A fitted model's guesses for possibly hypothetical materials

Within ML-r2SCAN, Sc₂Nb₆Ga₁₁Au₃ in #186 is found to have a bare plasma frequency ωpl of 2.0 eV.